Zn5EuYb(1 1 0) slab (I41/a, tetragonal)
functional: ML-r2SCAN+rVV10
E_vac − EF: 3.49 eV

Ru3B(10-10) slab (P6322, hexagonal)
functional: ML-PBEsol
E_vac − EF: 4.90 eV